# Machine-learning estimates for real and hypothetical materials

an ML model of a learned potential predicts that a-As34Te66 (at.%) has a density ρ of 5.52 g/cc.
ML-r2SCAN predicts that a crystalline TaVN2/amorphous ZrO2 gate stack (remark: a learned potential made the glass) has an unrelaxed interfacial separation energy per unit area of 2.52 J m-2.
ML-r2SCAN+rVV10 predicts that the (110) surface of K2PdP2 (Cmcm) has a surface energy per unit area of 0.41 J m-2.
ML-r2SCAN predicts that crystalline W3LuC4 on amorphous HfO2 (remark: a learned potential made the glass; this method failed a lab check) has an effective work function (EWF) of 3.99 eV.
ML-HSE06 gives a-(SiO2)0.63(La2O3)0.24(Al2O3)0.13 (remark: a learned potential made the glass) a predicted E_gap (incl. tail states) of 5.70 eV.
ML-r2SCAN gives a dilute Ni dopant in fcc In a solution energy relative to the elemental solute of 0.85 eV.
ML-r2SCAN+U predicts that SrFe4O7 (C2/c, #15) has a predicted energy gap of 2.84 eV.
ML-r2SCAN with HSE06's shift gives amorphous Ga14Se58S28 (remark: a learned potential made the glass; this method failed a lab check) a predicted Tauc gap of 1.43 eV.
ML-r2SCAN+rVV10 gives BaAu3GaS4 (Pbca) an average linear thermal expansivity at T = 300 K of 11.1 ppm/°C.
ML-r2SCAN gives CsBe2P3O10 (C2/c, #15) a shear modulus μ of 27.5 GPa.
ML-HSE06 gives C14H11Br2N3O2 (P-1) a predicted energy gap of 3.37 eV.
ML-r2SCAN predicts that the (0 1 0) facet of PtTa3Nb2 (Cmmm, #65) has a surface energy per unit area of 2.57 J m-2.
ML-r2SCAN+rVV10 gives a-B0.57Ca0.38Mg0.05O0.84N0.3 (remark: a learned potential made the glass) a density ρ of 2.60 g/cc.
ML-r2SCAN gives Ba3Ce2ThSc6Mn3S20 (P21, #4) a static relative permittivity of 20.0.
ML-r2SCAN predicts that Hf3Sn3Hg2Te2Pd3 (P213, #198) has an E_form of -0.50 eV atom⁻¹.
ML-r2SCAN gives a-(In2O3)0.426(HfO2)0.264(Al2O3)0.124(GeO2)0.186 (remark: a learned potential made the glass) a dielectric constant κ (static) of 14.7.